Surrogate-model predictions

- Pm-3m YMg(110) on Pa-3 RuTe2(100): ML-estimated r2SCAN+rVV10 (remark: this method failed a lab check: work of separation) work of separation (WoS) 2.31 J/m2
- Ac(111)/Pt(111) stack: ML-estimated r2SCAN+rVV10 work of separation (WoS) 4.24 J/m2
- Y5Si3(10-10)/VH2(111) stack: ML-estimated r2SCAN+rVV10 work of separation (WoS) 2.19 J/m2
- WB(001)/Ta4N5(001) stack: ML-estimated r2SCAN+rVV10 work of separation (WoS) 3.35 J/m2
- orthorhombic SrZrO3(010)/SnSe(010) [Cmcm] stack: ML-estimated r2SCAN+rVV10 work of separation (WoS) 0.89 J/m2
- PbSe(111)/CaI2(0001) stack: ML-estimated r2SCAN+rVV10 work of separation (WoS) 0.21 J/m2
- ThTe(110)/ZnGeP2(110) stack: ML-estimated r2SCAN+rVV10 (remark: this method failed a lab check: work of separation) work of separation (WoS) 1.93 J/m2
- Tb(0001)/RuAl2(001) stack: ML-estimated r2SCAN+rVV10 (remark: this method failed a lab check: work of separation) work of separation (WoS) 3.08 J/m2
- NbSi2(0001)/Pb(100) stack: ML-estimated r2SCAN+rVV10 work of separation (WoS) 1.59 J/m2
- Pb2OClF(010)/LaYO3(100) stack: ML-estimated r2SCAN+rVV10 work of separation (WoS) 0.62 J/m2
- RhTe(10-10)/ScSe(100) stack: ML-estimated r2SCAN+rVV10 work of separation (WoS) 1.13 J/m2
- Cu3Sn(100)/Ta3AlC2(0001) stack: ML-estimated r2SCAN+rVV10 work of separation (WoS) 3.62 J/m2
- Y(0001)/TaSi2(10−11) interface: ML-estimated r2SCAN+rVV10 (remark: this method has passed no lab check, and failed one on pairs that react) interfacial cleavage energy 3.05 J/m2
- tetragonal PbTiO3(100)/Ba2NF(0001) stack: ML-estimated r2SCAN+rVV10 work of separation (WoS) 1.21 J/m2
- Pm-3m Ti3InN(100) on R3m InSe(0001): ML-estimated r2SCAN+rVV10 (remark: this method failed a lab check: work of separation) work of separation (WoS) 1.8 J/m2
- Mg(0001)/BaWO4(112) stack: ML-estimated r2SCAN+rVV10 (remark: this method failed a lab check: work of separation) work of separation (WoS) 0.54 J/m2
- WSi2(110)/SnSb2Te4(0001) stack: ML-estimated r2SCAN+rVV10 (remark: this method failed a lab check: work of separation) work of separation (WoS) 1.55 J/m2
- Pt3Sn(111)/TiB(210) interface: ML-estimated r2SCAN+rVV10 (remark: this method has passed no lab check, and failed one on pairs that react) interfacial cleavage energy 3.99 J/m2
- ZrSi2(010)/MoP(10-10) stack: ML-estimated r2SCAN+rVV10 work of separation (WoS) 3.41 J/m2
- Zn(0001)/ZrO2-terminated BaZrO3(001) interface: ML-estimated r2SCAN+rVV10 (remark: this method failed a lab check: a work of adhesion's change between two substrates) interfacial cleavage energy 0.74 J/m2
- F-43m GaN(110) on P-4m2 CdZnTe2(100) [zincblende (110)]: ML-estimated r2SCAN+rVV10 work of separation (WoS) 0.98 J/m2
- Zr2Si(101)/NiGe(101) stack: ML-estimated r2SCAN+rVV10 work of separation (WoS) 3.35 J/m2
- PtGe(011)/NiCl2(0001) stack: ML-estimated r2SCAN+rVV10 (remark: this method failed a lab check: work of separation) work of separation (WoS) 0.3 J/m2
- HfSi2(010)/AgInSe2(101) stack: ML-estimated r2SCAN+rVV10 (remark: this method failed a lab check: work of separation) work of separation (WoS) 1.83 J/m2